Surrogate-model predictions

monoclinic HfO2 (P21/c), In on Hf's site next to interstitial N by surrogate HSE06 => E_bind (energy cost of separating the pair) for Fermi level at the host's own trapped hole's level 0.65 eV
rhombohedral LaAlO3, C_O-Sb_Al associate by ML-HSE06 => E_bind (energy cost of separating the pair) for C_O⁻² + Sb_Al⁺² → (C_O–Sb_Al)⁰ 2.08 eV
cubic diamond (C), Be_C-Be_i associate by surrogate HSE06 => E_bind (energy cost of separating the pair) for Be_C⁻¹ + Be_i⁺¹ → (Be_C–Be_i)⁰ 3.51 eV
diamond cubic Si (Fd-3m), Zn on Si's site next to interstitial Na by estimated HSE06 => E_bind (energy cost of separating the pair) for Zn_Si⁻² + Na_i⁺¹ → (Zn_Si–Na_i)⁻¹ 1.12 eV
θ-Al2O3 (C2/m), Be on Al's site next to Re on Al's site by ML-estimated HSE06 => E_bind (energy cost of separating the pair) for Be_Al⁻¹ + Re_Al⁻¹ → (Be_Al–Re_Al)⁻² -0.36 eV
β-Ga2O3 (C2/m), Mo_Ga-Y_Ga associate by ML-predicted HSE06 => E_bind (energy cost of separating the pair) for Mo_Ga⁺³ + Y_Ga⁰ → (Mo_Ga–Y_Ga)⁺³ 0.02 eV
Ga1 N1, As_N-Na_Ga associate by estimated HSE06 => E_bind (energy cost of separating the pair) for As_N⁰ + Na_Ga⁻² → (As_N–Na_Ga)⁻² -0.04 eV
bixbyite In2O3 (Ia-3), Na on In's site next to Zn on In's site by ML-estimated HSE06 => E_bind (energy cost of separating the pair) for Na_In⁰ + Zn_In⁰ → (Na_In–Zn_In)⁰ 1.36 eV